These calculated values have been blurred a little, so none is exact

crystal  symmetry  case  functional  result
4H-SiC  -  B-for-C substitution complexed with a native C interstitial  approximate HSE06 hybrid DFT  E<sub>bind</sub> (B<sub>C</sub><sup>-</sup> + C<sub>i</sub><sup>0</sup> ⇌ (B<sub>C</sub>–C<sub>i</sub>)<sup>-</sup>, isolated defects minus complex) 0.17 eV
C  Fd-3m  Al on C's site next to O on C's site  approximate HSE06 hybrid DFT  E<sub>bind</sub> (neutral defects, isolated defects minus complex) 5.24 eV
zinc-blende InP  -  Be-for-In substitution complexed with a P vacancy  approximate HSE06 hybrid DFT  E<sub>bind</sub> (neutral defects, isolated defects minus complex) 2.01 eV
B1 MgO  -  Na-for-Mg substitution complexed with a Na-for-Mg substitution  approximate HSE06 hybrid DFT  E<sub>bind</sub> (Na<sub>Mg</sub><sup>-</sup> + Na<sub>Mg</sub><sup>-</sup> ⇌ (Na<sub>Mg</sub>–Na<sub>Mg</sub>)<sup>2-</sup>, isolated defects minus complex) -0.23 eV